Neural-network predictions for possibly hypothetical materials.

With ML-r2SCAN on a learned potential's paths, we obtain for diffusion of interstitial Ba in Ba2LuAlO5 [#194] (ion charge: 2, path: the easiest) a migration energy barrier of 0.6 eV. Calculations on the interface of SrGe0.25Ti0.75O3 with SrHfO3 on LaScO3(001) with an ML model of a dielectric-dependent hybrid+SOC (remark: this method failed a lab check) yield a valence band offset ΔEv (positive if lower in SrHfO3) of 0.9 eV. With ML-r²SCAN, we obtain for Sc3InO6 [#146] (remark: without LO-TO splitting) a highest phonon wavenumber at q = 0 (without LO–TO splitting) of 643 cm⁻¹. With ML-r²SCAN, we obtain for amorphous SiO2/HfO2 with an oxide layer of 75% Gd and 25% Rb (remark: a learned potential made the glass; this method failed a lab check; the HfO2 is largely crystalline) a threshold-voltage change (ΔVTH) of -0.86 V.